## amorphous Si50Sb33In17 oxide
ML-r2SCAN+rVV10 results
remark: a learned potential made the glass
Young's modulus: 68 GPa